Machine-learning estimates, not calculations

Formula	Space group	Case	Functional	Result
wurtzite AlN	P63mc	As on N's site next to Cl on N's site	estimated HSE06	stabilization energy of the pair in As_N(+1) + Cl_N(+2) → As_N–Cl_N(+3) -0.7 eV
bixbyite In2O3	-	Y substituting for In next to W substituting for In	ML-estimated HSE06	pair binding energy at total charge +3 0.1 eV
wurtzite GaN	-	single C interstitial and one Al atom in place of a host Ga atom side by side	ML-HSE06	equilibrium binding energy at the valence band's top 0.16 eV
bulk hexagonal BN	-	complex of Re substituting for B and interstitial Mn	estimated HSE06	binding energy (positive if they attract) (Re_B(+1) + Mn_i(+1) → Re_B–Mn_i(+2)) 0.33 eV
2H-MoS2	P63/mmc	nearest-neighbor pair of a H_i interstitial and a P_Mo substitution	ML-predicted HSE06	binding energy in the neutral charge state 2.11 eV
zinc-blende CdTe	-	single Mn atom replacing Cd directly beside substitutional Be on the Cd site	ML-estimated HSE06	binding energy (positive if they attract) (between neutral defects) 0.08 eV
SiGe, ordered as zinc blende (the real alloy is random)	-	Ba_Si-C_Ge complex	ML-predicted HSE06	fixed-charge binding energy (q = 0) 1.39 eV
zinc-blende InP	-	V_In-K_i pair	ML-estimated HSE06	fixed-charge binding energy for v_In(-3) + K_i(+1) → v_In–K_i(-2) 1.64 eV
Si2N2O	Cmc21	As on O's site next to interstitial Cu	estimated HSE06	binding energy (positive if they attract) (between neutral defects) 3.92 eV
beta-Ga2O3	C2/m	Fe-on-Ga substitution in the first coordination shell of Fe substituting for Ga	surrogate HSE06	binding energy for all-neutral constituents 0.1 eV
monoclinic HfO2	P21/c	F-on-O substitution and the C_i defect on neighbouring sites	estimated HSE06	stabilization energy of the pair in F_O(0) + C_i(-3) → F_O–C_i(-3) 1.76 eV
Hf0.5Zr0.5O2 in hafnia's polar orthorhombic form, with Hf and Zr in alternate (001) planes	-	Be_Hf-Fe_Hf complex	ML-HSE06	binding energy (attraction positive) for Be_Hf(0) + Fe_Hf(0) → Be_Hf–Fe_Hf(0) 0.82 eV
germanium	-	Co on the Ge sublattice in the first coordination shell of one Zn atom in place of a host Ge atom	ML-estimated HSE06	complex binding energy with E_F at the conduction band's bottom -0.11 eV
4H-SiC	P63mc	first-neighbour pair formed by interstitial Ni and the H interstitial	ML-HSE06	binding energy (positive if they attract) (H_i(-1) + Ni_i(0) → H_i–Ni_i(-1)) 0.58 eV
zinc-blende AlAs	F-43m	complex of a S_As substitution and interstitial Cr	surrogate HSE06	binding energy (attraction positive) for S_As(+1) + Cr_i(+1) → S_As–Cr_i(+2) -0.33 eV
α-Al2O3	-	silicon at an aluminum site paired with interstitial lithium	ML-predicted HSE06	reaction energy gain for Si_Al(-1) + Li_i(-1) → Si_Al–Li_i(-2) 2.24 eV